Estimates for ideal, clean interfaces

F-43m Li2AgSb(110) on F-43m ScPtSb(110) by ML-estimated r2SCAN+rVV10 → work of interfacial separation 2.02 J m⁻²
HfO2(001) (tetragonal zirconia structure) with a Sr(111) overlayer by ML-estimated r2SCAN+rVV10 (remark: this method failed a lab check: a work of adhesion's change between two substrates) → work of separation (WoS) 1.27 J m⁻²
NiGe(111) (MnP structure) with a Re(0001) overlayer by ML-estimated r2SCAN+rVV10 (remark: this method has passed no lab check, and failed one on pairs that react) → work of separation (WoS) 3.93 J m⁻²
TiC(100) [Fm-3m]/ZnTe(100) [F-43m] interface by ML-estimated r2SCAN+rVV10 (remark: this method failed a lab check: work of separation) → work of interfacial separation 0.94 J m⁻²
Fm-3m Co(111) on Pm-3n Nb3Sn(111) by ML-estimated r2SCAN+rVV10 → work of interfacial separation 3.65 J m⁻²
CaAg(001) [Cmcm]/Nd2O3(01-11) [P-3m1] interface by ML-estimated r2SCAN+rVV10 (remark: this method failed a lab check: work of separation) → work of interfacial separation 1.05 J m⁻²
Ga(010) on Ca-ended CaTiO3(010) (orthorhombic perovskite structure) by ML-estimated r2SCAN+rVV10 (remark: this method failed a lab check: a work of adhesion's change between two substrates) → work of separation (WoS) 0.88 J m⁻²
Ca(110) [Fm-3m]/LaPd3(100) [Pm-3m] interface by ML-estimated r2SCAN+rVV10 → work of interfacial separation 3.04 J m⁻²
Nb5Se4(100) [I4/m]/CeO2(111) [Fm-3m] interface by ML-estimated r2SCAN+rVV10 (remark: this method failed a lab check: work of separation) → work of interfacial separation 0.81 J m⁻²
SrHfO3(001) (orthorhombic perovskite structure) with a Zn(0001) overlayer by ML-estimated r2SCAN+rVV10 (remark: this method failed a lab check: a work of adhesion's change between two substrates) → work of separation (WoS) 0.83 J m⁻²
Ru(0001) [P6_3/mmc]/BaAg5(10-10) [P6/mmm] interface by ML-estimated r2SCAN+rVV10 → work of interfacial separation 2.55 J m⁻²
P63mc PbI2(0001) [4H polytype] on P63/mmc GaS(0001) by ML-estimated r2SCAN+rVV10 → work of interfacial separation 0.15 J m⁻²
Hf2S(0001) [P6_3/mmc]/TiO2(110) [P4_2/mnm] interface by ML-estimated r2SCAN+rVV10 (remark: this method failed a lab check: work of separation) → work of interfacial separation 3.63 J m⁻²
Fm-3m NaCl(110) on Fd-3m Mg2GeO4(110) by ML-estimated r2SCAN+rVV10 → work of interfacial separation 0.93 J m⁻²
NbB(010) [Cmcm]/NaYS2(0001) [R-3m] interface by ML-estimated r2SCAN+rVV10 (remark: this method failed a lab check: work of separation) → work of interfacial separation 0.82 J m⁻²
Mg3Sb2(0001) [P-3m1]/AgScSe2(10-12) [P-3m1] interface by ML-estimated r2SCAN+rVV10 → work of interfacial separation 1.04 J m⁻²
RuB2(001) [Pmmn]/YTaO4(010) [P2/c] interface by ML-estimated r2SCAN+rVV10 (remark: this method failed a lab check: work of separation) → work of interfacial separation 1.23 J m⁻²
Ti-terminated CaTiO3(010) (orthorhombic perovskite structure) with a Sn(100) overlayer by ML-estimated r2SCAN+rVV10 (remark: this method failed a lab check: a work of adhesion's change between two substrates) → work of separation (WoS) 0.56 J m⁻²
PtSi(210) (MnP structure) with a NiAl(110) overlayer by ML-estimated r2SCAN+rVV10 (remark: this method has passed no lab check, and failed one on pairs that react) → work of separation (WoS) 2.5 J m⁻²
P6/mmm YCu5(10-10) on I-42d SiO2(100) by ML-estimated r2SCAN+rVV10 (remark: this method failed a lab check: work of separation) → work of interfacial separation 2.86 J m⁻²
PtSi(101) [Pnma]/Li(110) [Im-3m] interface by ML-estimated r2SCAN+rVV10 → work of interfacial separation 2.65 J m⁻²
TiN(100) [Fm-3m]/TaN(10-10) [P-62m] interface by ML-estimated r2SCAN+rVV10 → work of interfacial separation 3.44 J m⁻²
Sr2Nb5O9(001) [P4/mmm]/Zr3Al3C5(0001) [P6_3/mmc] interface by ML-estimated r2SCAN+rVV10 → work of interfacial separation 1.73 J m⁻²
Li(110) [Im-3m]/CuAl2(211) [I4/mcm] interface by ML-estimated r2SCAN+rVV10 → work of interfacial separation 1.87 J m⁻²